Machine-learning estimates, not calculations

Task: estimate the surrogate r²SCAN+rVV10 result for Ir3Si(110)/YB2(11-20).
Answer: separation work 5.42 J/m2

Q: What does surrogate r²SCAN+rVV10 give for Pb(111) on TaB(101) (remark: this method has passed no lab check, and failed one on pairs that react)?
A: The ideal work of separation (W_sep) is 1.96 J/m2.

Task: estimate the surrogate r²SCAN+rVV10 result for Re(0001)/CdCN2(01-12) (remark: this method failed a lab check: work of separation).
Answer: separation work 1.32 J/m2

Task: estimate the surrogate r²SCAN+rVV10 result for Nb3Te(111)/NiSi2(111).
Answer: separation work 3.37 J/m2

Q: What does surrogate r²SCAN+rVV10 give for P63/mmc PtSn(10-10) on R-3m RbLuSe2(0001) (remark: this method failed a lab check: work of separation)?
A: The separation work is 0.41 J/m2.

Q: What does surrogate r²SCAN+rVV10 give for CoB(001)/Ti2GaC(0001)?
A: The separation work is 6 J/m2.

Task: estimate the surrogate r²SCAN+rVV10 result for Pt2Si(101)/Rb2PtCl6(100) (remark: this method failed a lab check: work of separation).
Answer: separation work 0.38 J/m2

Q: What does surrogate r²SCAN+rVV10 give for P6/mmm MgB2(10-11) on P63mc BeO(11-20) (remark: this method failed a lab check: work of separation)?
A: The separation work is 0.64 J/m2.

Task: estimate the surrogate r²SCAN+rVV10 result for Cu3Au(100)/Ni2In3(0001).
Answer: separation work 2.52 J/m2

Task: estimate the surrogate r²SCAN+rVV10 result for Pd3Te2(110)/CaZn2P2(0001) (remark: this method failed a lab check: work of separation).
Answer: separation work 1.24 J/m2

Task: estimate the surrogate r²SCAN+rVV10 result for OsP2(010)/Sr3P2O8(01-15).
Answer: separation work 0.71 J/m2

Task: estimate the surrogate r²SCAN+rVV10 result for δ-NbN(100)/Mn2Au(103).
Answer: separation work 2.06 J/m2

Task: estimate the surrogate r²SCAN+rVV10 result for FeAs2(010)/CaPdF6(11-20).
Answer: separation work 1.9 J/m2

Q: What does surrogate r²SCAN+rVV10 give for Na4OI2(001)/SnF4(001)?
A: The separation work is 0.2 J/m2.

Q: What does surrogate r²SCAN+rVV10 give for ZrSi2(010)/Mo2B(101)?
A: The separation work is 4.76 J/m2.

Task: estimate the surrogate r²SCAN+rVV10 result for Pt2Ge(10-10)/Ca2GeO4(100) (remark: this method failed a lab check: work of separation).
Answer: separation work 1.08 J/m2

Task: estimate the surrogate r²SCAN+rVV10 result for NaHF2(01-12)/MgCN2(01-12).
Answer: separation work 0.89 J/m2

Q: What does surrogate r²SCAN+rVV10 give for tetragonal YSi2(001)/CaCN2(01-12) (remark: this method failed a lab check: work of separation)?
A: The separation work is 0.62 J/m2.

Task: estimate the surrogate r²SCAN+rVV10 result for Ba3P2O8(0001)/Rb2Se(111).
Answer: separation work 0.76 J/m2

Task: estimate the surrogate r²SCAN+rVV10 result for CaAg(010)/Fe3C(110).
Answer: separation work 2.15 J/m2

Q: What does surrogate r²SCAN+rVV10 give for P3121 IrGe4(10-11) on R-3m CuCrO2(11-20) (remark: this method failed a lab check: work of separation)?
A: The separation work is 1.41 J/m2.

Q: What does surrogate r²SCAN+rVV10 give for Cu3Al(100)/LiZnN(110) (remark: this method failed a lab check: work of separation)?
A: The separation work is 1.86 J/m2.

Q: What does surrogate r²SCAN+rVV10 give for P63/mmc Tm(0001) on P4/mmm CoPt(100)?
A: The separation work is 4.87 J/m2.

Q: What does surrogate r²SCAN+rVV10 give for Ti(10-10)/hexagonal Si3N4(10-10) (remark: this method failed a lab check: work of separation)?
A: The separation work is 4.06 J/m2.

Task: estimate the surrogate r²SCAN+rVV10 result for Cu3Au(111) on V-terminated SrVO3(001) (remark: this method has passed no lab check, and failed one on pairs that react).
Answer: ideal work of separation (W_sep) 1.19 J/m2

Q: What does surrogate r²SCAN+rVV10 give for TiAl3(001)/GdTaO4(001) (remark: this method failed a lab check: work of separation)?
A: The separation work is 1.87 J/m2.

Q: What does surrogate r²SCAN+rVV10 give for LaMg(100)/FeNi3(100)?
A: The separation work is 3.36 J/m2.

Q: What does surrogate r²SCAN+rVV10 give for P6/mmm VB2(10-12) on P6/mmm YCo5(0001)?
A: The separation work is 4.49 J/m2.

Q: What does surrogate r²SCAN+rVV10 give for InSe(0001) (P63/mmc)/InS(010)?
A: The separation work is 0.21 J/m2.

Q: What does surrogate r²SCAN+rVV10 give for Ibam SiSe2(110) on P4/nmm TmOI(001)?
A: The separation work is 0.15 J/m2.

Task: estimate the surrogate r²SCAN+rVV10 result for LaOCl(001)/Ca4As2O(001).
Answer: separation work 0.27 J/m2

Q: What does surrogate r²SCAN+rVV10 give for HfN(100)/TiSi2(010) (Cmcm)?
A: The separation work is 2.65 J/m2.